# Estimates from a network trained on simulations for materials that may not exist (not first-principles results)

formula & symmetry & case & method & remark & result \\
\hline
Cr$_{5}$Si$_{2}$SnRu$_{5}$Pb & P4/mmm & - & ML-DFT-r2SCAN & - & modulus of elasticity in shear 82 GPa \\
La$_{2}$Y$_{4}$UW$_{2}$O$_{18}$ & Cm & - & ML-DFT-r2SCAN & - & effective hole mass 4.0 m0 \\
NaInSe$_{2}$(10$\bar{1}$4) [R$\bar{3}$m]/NbAs$_{2}$(10$\bar{1}$) [C2/m] stack & - & - & ML-r2SCAN+rVV10 & this method failed a lab check & work of interfacial separation 0.51 J m-2 \\
(001) Ti$_{8}$FeCu$_{3}$ surface & P4/mmm & - & ML-DFT-r2SCAN & - & meta-GGA (r2SCAN) adsorption energy for *F -2.52 eV \\
CaAl$_{2}$HfO$_{6}$ & P$\bar{1}$ & C incorporated on the O sublattice & ML-r2SCAN with HSE06 band edges & further charges may be stable & (0/-1) acceptor level above the valence band 3.40 eV \\
ScAl7N8 & Cm & Mg on Sc's site & ML-r2SCAN with HSE06 band edges & further charges may be stable & (0/-1) acceptor level above the valence band 1.14 eV \\
Ba$_{4}$CoBi$_{2}$H$_{2}$O$_{7}$ & P$\bar{3}$ & neutral Ba-site vacancy, barium chemical potential at its upper limit & ML-DFT-r2SCAN & - & energy of formation 5.85 eV \\
Mg$_{5}$Sn$_{3}$(CN$_{2}$)$_{2}$N$_{6}$ & R$\bar{3}$m & - & ML-DFT-r2SCAN & - & high-frequency dielectric constant 4.94 \\
Sn2TeS & Pm & Ge on S's site, in the growth that favours it most & ML-r2SCAN+rVV10 with HSE06 band edges & further charges may be stable & midgap formation energy 0.96 eV \\
Al$_{2}$Ni$_{2}$O$_{7}$ & Cm & Mg incorporated on the Al sublattice & ML-r2SCAN with HSE06 band edges & further charges may be stable & (0/-1) acceptor level above the valence band 1.02 eV \\
Co$_{2}$MnSi(110) [Fm$\bar{3}$m]/PbSe(100) [Fm$\bar{3}$m] interface & - & - & ML-r2SCAN+rVV10 with HSE06 band edges & this method failed a lab check & n-type Schottky barrier -0.24 eV \\
BeB$_{2}$ (beryllium diboride) & P6$_{3}$/mmc & - & ML-DFT-r2SCAN & without LO-TO splitting & ω$_{max}$(Γ) 1153 cm^-1 \\